Neural-network predictions.

With ML-RPBE, we obtain for a (31-2)-oriented surface of Ti<sub>3</sub>FeEu<sub>2</sub>N<sub>6</sub> in P2/m an E<sub>ads</sub>(O) from RPBE of -0.23 eV.
With ML-r2SCAN+rVV10, we obtain for SmOI in R-3m a CBM effective mass of 1.32 mₑ.
Calculations on the yttrium scandate/K<sub>0.5</sub>Ag<sub>0.5</sub>Ta<sub>0.25</sub>Nb<sub>0.75</sub>O<sub>3</sub> interface, strained to BaSn<sub>0.5</sub>Ge<sub>0.5</sub>O<sub>3</sub> (001) with an ML model of a dielectric-dependent hybrid+SOC (remark: this method failed a lab check) yield a valence band offset ΔE<sub>v</sub> (positive if lower in K<sub>0.5</sub>Ag<sub>0.5</sub>Ta<sub>0.25</sub>Nb<sub>0.75</sub>O<sub>3</sub>) of -0.32 eV.
Calculations on non-crystalline (ZrO<sub>2</sub>)<sub>0.75</sub>(SiO<sub>2</sub>)<sub>0.25</sub> with ML-r2SCAN with HSE06's shift (remark: a learned potential made the glass; this method failed a lab check) yield an estimated Tauc gap of 5.28 eV.
Calculations on amorphous SiO2/HfO2 with an oxide layer of 50% Al and 50% Tm, at 10.9×10¹⁴ cations/cm² with ML-DFT (r2SCAN) (remark: a learned potential made the glass; this method failed a lab check; the HfO2 is largely crystalline) yield a threshold voltage shift of -0.090 V.
With ML-hybrid DFT (HSE06), we obtain for MgSr<sub>2</sub>BaGeN<sub>4</sub> in P6<sub>3</sub>/mmc an estimated energy band gap of 1.99 eV.
Calculations on non-crystalline Sb<sub>43</sub>Te<sub>12</sub>S<sub>45</sub> (at.%) with ML-r2SCAN+rVV10 (remark: a learned potential made the glass) yield a volumetric mass density of 4.62 g/cm^3.
With ML-DFT (r2SCAN), we obtain for AuPt<sub>4</sub>In<sub>8</sub>La in Pmc2<sub>1</sub> a bulk elastic modulus of 102 GPa.
Calculations on a (0001)-oriented surface of Nb<sub>3</sub>B in R-3m with ML-DFT (r2SCAN) yield a surface energy of 2.37 J m⁻².
Calculations on Ca2ScMgO in P4/mmm with ML-DFT (r2SCAN) yield a formation energy per atom of -1.25 eV atom⁻¹.
With ML-r2SCAN+rVV10, we obtain for Au<sub>3</sub>Hg<sub>2</sub>Al in I-42d an estimated energy band gap of 0.00 eV.
Calculations on Au<sub>2</sub>IrCa<sub>8</sub> in Cm with ML-DFT (r2SCAN) yield an estimated energy band gap of 0.00 eV.
With ML-r2SCAN+rVV10 with HSE06 band edges, we obtain for the point defect Ca<sub>K</sub> in Th<sub>3</sub>KSe<sub>9</sub>I in R3 (defect formation energy minimized over growth conditions) (remark: further charges may be stable) an energy of defect formation with the Fermi level at the gap centre of 0.59 eV.
With ML-DFT (LDA), we obtain for the (10-1) surface of LaPtGe3 in P2/m an E<sub>vac</sub> − E<sub>F</sub> of 4.01 eV.
Calculations on Ga<sub>4</sub>Cd<sub>2</sub>BaAs<sub>2</sub>Br<sub>10</sub> in C2/c with ML-r2SCAN+rVV10 yield an estimated energy band gap of 1.98 eV.
With ML-r2SCAN+U, we obtain for a (0001)-oriented surface of InFeF<sub>6</sub> in R-3 (from the bulk band edges) an E<sub>vac</sub> − E<sub>VBM</sub> of 11.02 eV.